Machine-learning estimates, not calculations

Q: What does estimated HSE06 give for Cd on In's site next to interstitial F in bixbyite In2O3?
A: The binding energy of the +1 complex is 0.29 eV.

Task: estimate the ML-estimated HSE06 result for Hf on the O sublattice as a nearest neighbour of Al at a site normally held by Hf in polar orthorhombic HfO2.
Answer: binding energy (positive if they attract) (Al_Hf(-1) + Hf_O(0) → Al_Hf–Hf_O(-1)) 1.45 eV

Task: estimate the ML-estimated HSE06 result for the I_O-V_O pair [+1] in HfSiO4 (space group I41/amd) (zircon-type).
Answer: hopping barrier for long-range diffusion 4.48 eV

Q: What does ML-estimated HSE06 give for the F_O-Ti_Si complex in orthorhombic Si2N2O (remark: shallow levels aren't counted)?
A: The position of the 0/-1 level above the VBM is 4.07 eV.

Task: estimate the ML-predicted r2SCAN result for Re hopping via vacancies in Nb (space group Im-3m) (bcc, on Nb's site, paired with a vacancy of Nb).
Answer: diffusion barrier 1.65 eV

Task: estimate the ML-predicted HSE06 result for one N atom in place of a host O atom immediately neighbouring Sr at a site normally held by Ge in rutile GeO2.
Answer: binding energy, neutral complex from neutral partners 0.91 eV

Task: estimate the ML-estimated HSE06 result for Mo at a Ga site beside Hf replacing a Ga atom in β-Ga2O3.
Answer: charge-neutral pair binding energy 0.07 eV

Q: What does surrogate HSE06 give for Y occupying one In site paired with one Zr atom in place of a host Ga atom at nearest-neighbour distance in InGaZnO4 (space group P2/m) (an ordered alloy)?
A: The binding energy with the Fermi level at mid-gap is 0.12 eV.

Task: estimate the ML-predicted HSE06 result for the P_C-Ru_Si pair in 4H-SiC.
Answer: complex binding energy, P_C(+1) + Ru_Si(0) → P_C–Ru_Si(+1) 0.63 eV

Task: estimate the ML-estimated HSE06 result for a single Ni interstitial next to F on the O sublattice in rhombohedral perovskite LaAlO3 (remark: shallow levels aren't counted).
Answer: E(+4/+3) − E_VBM 0.7 eV

Q: What does ML-estimated HSE06 give for F occupying one C site paired with Ba occupying one C site at nearest-neighbour distance in cubic diamond (C)?
A: The energy gain upon Ba_C(+1) + F_C(+1) → Ba_C–F_C(+2) is 5.64 eV.

Q: What does ML-estimated HSE06 give for a complex of a boron atom occupying a silicon site and barium substituting for germanium in zinc-blende SiGe (space group F-43m) (an ordered alloy)?
A: The binding energy (positive if they attract) (B_Si(-1) + Ba_Ge(+2) → B_Si–Ba_Ge(+1)) is 1.34 eV.

Q: What does surrogate HSE06 give for La on Zn's site next to interstitial Co in zinc-blende ZnS (space group F-43m) (remark: shallow levels aren't counted)?
A: The (+3/+2) level measured from the valence band maximum is 0.2 eV.

Q: What does ML-predicted HSE06 give for Sn_Ca bound to a nearest-neighbour Ca vacancy, q = 0 in CaF2 (fluorite-type)?
A: The kinetic barrier to long-range diffusion is 2.44 eV.

Task: estimate the surrogate HSE06 result for a complex of an Al atom at an interstitial site and an extra, interstitial Ni atom in α-Al2O3 (remark: shallow levels aren't counted).
Answer: +2/+1 thermodynamic level (from VBM) 5.91 eV

Q: What does surrogate HSE06 give for a V_Ge vacancy next to interstitial Na in germanium?
A: The binding energy when E_F lies at the valence band's top is 0.56 eV.

Q: What does ML-estimated HSE06 give for a complex of Al on the Si site and a Ba_Si substitution in α-quartz SiO2 (remark: shallow levels aren't counted)?
A: The -1/-2 level, VBM-referenced is 3.67 eV.

Q: What does ML-estimated HSE06 give for the As_S-Sn_Mo pair in 2H-MoS2 (space group P63/mmc)?
A: The binding energy of the pair in charge state -1 is 0.43 eV.

Task: estimate the ML-predicted HSE06 result for the first-neighbour pair formed by substitutional Y on the Zn site and substitutional Si on the Zn site in zinc-blende ZnTe (remark: shallow levels aren't counted).
Answer: ε(+3/+1) above the valence band maximum 0.88 eV

Q: What does ML-predicted HSE06 give for tantalum replacing a zirconium atom beside indium at a zirconium site in HfZrO4 (space group Pc) (an ordered alloy)?
A: The binding energy with the Fermi level at the host's own trapped hole's level is -0.05 eV.

Task: estimate the surrogate HSE06 result for Fe interstitial in the +2 charge state in ZnSe (space group F-43m) (zinc-blende).
Answer: migration barrier 0.59 eV

Task: estimate the ML-HSE06 result for a nearest-neighbor pair of strontium on the aluminum site and niobium in place of one aluminum atom in wurtzite AlN (remark: shallow levels aren't counted).
Answer: transition level above valence band (+1/0) 3.56 eV

Task: estimate the surrogate r2SCAN result for Ru migration by the interstitial mechanism in GaSb (space group F-43m) (zinc-blende, charge +1).
Answer: migration barrier 0.64 eV

Task: estimate the ML-estimated HSE06 result for the first-neighbour pair formed by a single S atom replacing N and a single In atom replacing Si in β-Si3N4.
Answer: binding energy (positive if they attract) (In_Si(-1) + S_N(+1) → In_Si–S_N(0)) 0.9 eV